Surrogate-model predictions

Formula	Theory	Remark	Work of separation (WoS) [J m-2]
La2BiO2(103) (I4/mmm) on a Nb2GaC(0001) (P63/mmc) substrate	surrogate r²SCAN+rVV10	-	2.3
Cmcm YGe(010) on I4/mmm Y2BiO2(001)	surrogate r²SCAN+rVV10	-	2.1
RhSi(111) (P213) on a CaSnF6(01-12) (R-3) substrate	surrogate r²SCAN+rVV10	this method failed a lab check: work of separation	0.6
F-43m NiMnSb(110) on Fm-3m ZrC(100)	surrogate r²SCAN+rVV10	-	2.2
AcH2(111) (Fm-3m) on a SnSb2Te4(0001) (R-3m) substrate	surrogate r²SCAN+rVV10	this method failed a lab check: work of separation	1.4
Zr3Te(110) (I-4) on a SrPd5(10-10) (P6/mmm) substrate	surrogate r²SCAN+rVV10	-	5.1
NbC(100) (Fm-3m) on a RuSi(100) (P213) substrate	surrogate r²SCAN+rVV10	this method failed a lab check: work of separation	2.4
NbPd3(101) (I4/mmm) on a Sr4As2O(001) (I4/mmm) substrate	surrogate r²SCAN+rVV10	this method failed a lab check: work of separation	1.7
CuGaSe2(110) (I-42d) on an AgLaOS(001) (P4/nmm) substrate	surrogate r²SCAN+rVV10	-	0.9
TbMg(100) (Pm-3m) on a NbSb2(20-1) (C2/m) substrate	surrogate r²SCAN+rVV10	-	2.6
YGa2(11-20) (P6/mmm) on a FePt(001) (P4/mmm) substrate	surrogate r²SCAN+rVV10	-	3.7
LaPb3(110) (Pm-3m) on a Cu(111) (Fm-3m) substrate	surrogate r²SCAN+rVV10	-	1.9
Ag(100) (Fm-3m) on a Cs(111) (Im-3m) substrate	surrogate r²SCAN+rVV10	-	0.7
TeO3(01-12) (R-3c) on a LiOH(001) (P4/nmm) substrate	surrogate r²SCAN+rVV10	-	0.5
Ca(111) (Fm-3m) on a Zr3AlN(021) (Cmcm) substrate	surrogate r²SCAN+rVV10	-	2
Fe(110) (Im-3m) on a ZrSiO4(110) (I41/amd) substrate	surrogate r²SCAN+rVV10	this method failed a lab check: work of separation	1.2
Fm-3m Co2FeSi(110) on R-3m Bi2Te3(0001)	surrogate r²SCAN+rVV10	this method failed a lab check: work of separation	1
Gd3NbO7(100) (Cmcm) on an YCrO3(100) (Pnma) substrate	surrogate r²SCAN+rVV10	-	2.2
P4/mbm Mo3B2(100) on Pmn21 AgCu2PS4(010)	surrogate r²SCAN+rVV10	this method failed a lab check: work of separation	3.1
CuAl2(110) (I4/mcm) on a Cu2CdGeSe4(001) (I-42m) substrate	surrogate r²SCAN+rVV10	this method failed a lab check: work of separation	1
TiO2(110) (P42/mnm) on a CdS(110) (F-43m) substrate	surrogate r²SCAN+rVV10	-	0.4
CoSn2(100) (I4/mcm) on a CuSbS2(001) (Pnma) substrate	surrogate r²SCAN+rVV10	this method failed a lab check: work of separation	0.6
Zr(10-10) (P63/mmc) on a TaN(11-20) (P-6m2) substrate	surrogate r²SCAN+rVV10	-	5
ScGe2(010) (Cmcm) on a BaTiO3(110) (P4mm) substrate	surrogate r²SCAN+rVV10	this method failed a lab check: work of separation	1.5